Estimates, from a fitted model

# ML-estimated band gap [electron volts]; ML-estimated highest optical phonon frequency [wavenumbers]; ML-estimated formation enthalpy [eV/atom]
Fe0.9Cu2Ni0.1SnSe4 1.12, 250, -0.34
Cs3Sc0.37Sb1.63I9 (P-3m1, no. 164) 1.86, 190, -1.1
NaLi2In3Se6 2.59, 313, -1.0
Mg4Ge3 0.70, 295, -0.26
HgS0.99O0.01 1.93, 352, -0.28
Zn0.97Sn0.03S 3.46, 316, -1.0
Ba4.8Sn0.2CdGa6Se15 2.47, 297, -1.4
Sb2Zr2O7 3.44, 799, -2.7
Hg0.99Cd0.01AsS 1.37, 352, -0.15
MgSb2Te4 0.51, 199, -0.37
Cs2AgBiI0.4Cl1.6Br4 2.38, 219, -1.3
Rb2Cd3(GeS4)2 (Aea2, no. 41) 2.92, 424, -0.9
Ce3ScS5Br2 2.11, 342, -2.3
Bi0.51Sb1.49Se3 0.93, 215, -0.26
CoC0.85Si0.15O3 3.88, 1485, -1.6
I222 SrAg2GeSe4 1.40, 273, -0.76
EuSbO2Br 1.83, 532, -2.3
Zn0.06Mg0.94O 7.24, 544, -3.1
K5B19O31 6.60, 1582, -2.7
Cs3Mg3Mn28O6 1.53, 449, -0.64
ordered Mg0.5Zn0.5Te 2.70, 265, -0.8
AlSc2Se2BrF4 2.92, 595, -3.0
Na4Sb2WO10 3.68, 856, -2.0
Ge3ClF5 4.63, 532, -1.9
CuBi6S9 0.73, 293, -0.34
Cs2SrTa2O7 3.84, 811, -3.0
Be2Si0.9Ge0.1O4 (R-3, no. 148) 7.99, 1132, -3.1
Bi0.1Sb1.9Te2S 0.42, 206, -0.17
BaFe0.38Ru0.62O3 0.94, 722, -2.2
CeMg3As3 0.80, 304, -1.0
KSnAsO5 3.95, 959, -1.9
RbPb0.1Ge0.9Br3 (R3m, no. 160) 2.41, 213, -1.2